Within ML-r²SCAN+U, SnTiFeO₆ (P1̄) is found to have a hole mass of 2.85 m_e.

Mg3Mn2Fe3Si4O18 (P1) was studied in ML-r2SCAN meta-GGA, where its hole mass equals 11.6 m_e.

Within ML-r2SCAN meta-GGA, LaYSeS2 (Pnnm) is found to have a hole mass of 0.72 m_e.

GaKS₂ (C2/c) was studied in ML-r²SCAN+rVV10, where its hole mass equals 1.78 m_e.

Within ML-r2SCAN meta-GGA, NaLaScNbO6 (C2/m) is found to have a hole mass of 3.06 m_e.

Within ML-r²SCAN+rVV10, NH₄ScF₄ (Pnma) is found to have a hole mass of 10.0 m_e.

CuTlPO₃ (P2₁/c) was studied in ML-r2SCAN meta-GGA, where its hole mass equals 8.8 m_e.

NbOICl₂ (C2) was studied in ML-r²SCAN+rVV10, where its hole mass equals 2.11 m_e.

Within ML-r2SCAN meta-GGA, GaPtNaO₄ (P1̄) is found to have a hole mass of 2.98 m_e.

Within ML-r²SCAN+rVV10, C4H7NO5 (P212121) is found to have a hole mass of 9.8 m_e.

Within ML-r2SCAN meta-GGA, HfBeNa₂S₄ (P1̄) is found to have a hole mass of 0.88 m_e.

Within ML-r2SCAN meta-GGA, GaAlScN₃ (P2₁) is found to have a hole mass of 1.90 m_e.

TaTh₂Br₂N₃ (P2₁/c) was studied in ML-r2SCAN meta-GGA, where its hole mass equals 1.69 m_e.

MgW2O6 (Pmn21) was studied in ML-r²SCAN+U, where its hole mass equals 1.64 m_e.

H₂₅Au₂C₂₁SN₄Cl₅ (P3m1) was studied in ML-r²SCAN+rVV10, where its hole mass equals 4.6 m_e.

Within ML-r²SCAN+rVV10, RbBr₄ (P1) is found to have a hole mass of 3.08 m_e.

Within ML-r²SCAN+rVV10, Ca2O3 (P21) is found to have a hole mass of 4.8 m_e.

CoMnNa₃P₂S₄Cl₅ (P1̄) was studied in ML-r2SCAN meta-GGA, where its hole mass equals 10.5 m_e.

MgCs₂GeTe₄ (I4̄2m) was studied in ML-r²SCAN+rVV10, without spin-orbit coupling, averaged at 300 K, over all directions, where its mean hole mass equals 0.97 mₑ.

MgCaPCl (R3̄m) was studied in ML-HSE06 with spin-orbit coupling where it matters, averaged at 300 K, over all directions, where its mean hole mass in HSE06 equals 1.37 mₑ.

Within ML-r²SCAN+U, BaMo(VO4)2 (I422) is found to have a hole mass of 4.8 m_e.

Within ML-r²SCAN+rVV10, C₁₁H₁₁ClN₂O₃ (P1̄) is found to have a hole mass of 9.1 m_e.

Within ML-r²SCAN+U+rVV10, MnTlK₂Cl₈ (P1̄) is found to have a hole mass of 6.6 m_e.

Within ML-r2SCAN meta-GGA, Ti₈Y₂O₁₉ (P4̄m2) is found to have a hole mass of 5.3 m_e.

Within ML-r2SCAN meta-GGA, CrLaBiO₆ (P1) is found to have a hole mass of 4.3 m_e.

Cd₂BaRb₂Se₄ (C2/m) was studied in ML-r²SCAN+rVV10, where its hole mass equals 1.14 m_e.

Within ML-r²SCAN+rVV10, CsSbCl4 (C2/c) is found to have a hole mass of 3.3 m_e.

Within ML-r2SCAN meta-GGA, ThNaKF₆ (P3̄) is found to have a hole mass of 13.0 m_e.

NaF (Pm3̄m) was studied in ML-r2SCAN meta-GGA, where its hole mass equals 2.45 m_e.

SrBaTeS (R3m) was studied in ML-r²SCAN+rVV10, where its hole mass equals 0.77 m_e.

Within ML-r²SCAN+U+rVV10, Mo₄Cs₆Br₉N₉ (Pnnm) is found to have a hole mass of 7.1 m_e.

Within ML-r²SCAN+rVV10, C₉H₁₉BN₄O₅ (Cc) is found to have a hole mass of 12.0 m_e.